Estimates for ideal, clean interfaces

Q: What does surrogate r2SCAN+rVV10 give for tetragonal TaO2(110) on top of antifluorite Rh2P(111)?
A: The interface separation energy is 1.64 J/m².

Q: What does surrogate r2SCAN+rVV10 give for cubic SrMg(100) on top of cubic LaB6(111)?
A: The interface separation energy is 1.41 J/m².

Task: estimate the surrogate r2SCAN+rVV10 result for C15 NdMg2(100) on top of cubic BaS(100) (remark: this method failed a lab check: work of separation).
Answer: interface separation energy 0.88 J/m²

Task: estimate the surrogate r2SCAN+rVV10 result for orthorhombic YGe3(010) on top of rhombohedral Sr2NI(0001) (remark: this method failed a lab check: work of separation).
Answer: interface separation energy 0.55 J/m²

Task: estimate the surrogate r2SCAN+rVV10 result for orthorhombic LiC(101) on top of chalcopyrite CaGeN2(110).
Answer: interface separation energy 0.74 J/m²

Task: estimate the surrogate r2SCAN+rVV10 result for Pnma LaYO3(001) on P21/c As2Se3(010).
Answer: interface separation energy 0.63 J/m²

Task: estimate the surrogate r2SCAN+rVV10 result for orthorhombic BaAg2(011) on top of tetragonal Zr3GeO8(101) (remark: this method failed a lab check: work of separation).
Answer: interface separation energy 1.89 J/m²

Task: estimate the surrogate r2SCAN+rVV10 result for trigonal Ni2In3(0001) on top of monoclinic In6S7(001) (remark: this method failed a lab check: work of separation).
Answer: interface separation energy 1.11 J/m²